{"formula": "amorphous Si65Al27Nb8 oxide", "xc": "ML-r²SCAN", "remark": "a learned potential made the glass", "predicted electronic gap counting tail states [eV]": 3.5}
{"formula": "Ti6AuSb", "sg": "Pm-3, #200", "xc": "ML-r²SCAN", "unscreened plasma frequency [eV]": 2.2}
{"formula": "AgPd5S8", "sg": "Cmm2, #35", "xc": "ML-r²SCAN", "compression modulus [GPa]": 93}
{"formula": "La2O2Te", "sg": "P-3m1", "case": "Te vacancy, in the growth that favours it most", "xc": "ML-r2SCAN with HSE06 band edges", "remark": "further charges may be stable", "formation energy with the Fermi level at midgap [eV]": -0.8}
{"formula": "boron oxide", "sg": "P-6, #174", "case": "at 300 kelvin", "xc": "ML-r²SCAN", "isotopically pure lattice thermal conductivity [W/m-K]": 13}
{"formula": "Si dissolved in Pd at 600 K", "xc": "ML-r²SCAN", "free energy of grain boundary segregation [eV]": -0.9}
{"formula": "amorphous magnesium lanthanum hafnium oxynitride (La/(Mg+La+Hf) = 0.24, Hf/(Mg+La+Hf) = 0.16, N/(N+O) = 0.5)", "xc": "ML-r2SCAN+rVV10", "remark": "a learned potential made the glass", "Young's modulus E [GPa]": 105}
{"formula": "Cs2CrOF5", "sg": "P6_3/mmc, #194", "xc": "ML-HSE", "predicted Eg [eV]": 3.8}
{"formula": "CaLaSi3", "sg": "Cmcm, #63", "xc": "ML-r²SCAN", "unscreened plasma frequency [eV]": 3.3}
{"formula": "AcScS3", "sg": "Pnma, #62", "xc": "ML-HSE", "predicted Eg [eV]": 2.8}
{"formula": "LiB3S5", "sg": "P-1, #2", "xc": "ML-r²SCAN", "electron effective mass m* [m0]": 1.2}
{"formula": "Ca4Al2Ga2SiAg2S13", "sg": "R-3, #148", "xc": "ML-r2SCAN, quasi-harmonic to first order", "r2SCAN-calculated average linear thermal expansivity at room temperature [×10⁻⁶ K⁻¹]": 14}
{"formula": "CaIn4O7(110) (C2/c) covered by MgAg(111) (Pm-3m)", "xc": "ML-r2SCAN+rVV10 with HSE06 band edges", "remark": "this method failed a lab check", "n-type barrier height [eV]": -0.3}
{"formula": "Cu2B2Te3S", "sg": "C2", "case": "Te vacancy", "xc": "ML-DD-RSH-CAM", "remark": "further charges may be stable", "(0/1−) defect level above the top of the valence band [eV]": 0.8}
{"formula": "FePd(100) (P4/mmm) on an InTaO4(010) (P2/c) substrate", "xc": "ML-r2SCAN+rVV10", "remark": "this method failed a lab check", "work of separation [J/m²]": 1.8}
{"formula": "Fd-3m ZrMo2(110) on P-3m1 Ge2Sb2Te5(0001)", "xc": "ML-r2SCAN+rVV10 with HSE06 band edges", "remark": "this method failed a lab check", "n-type barrier height [eV]": 0.1}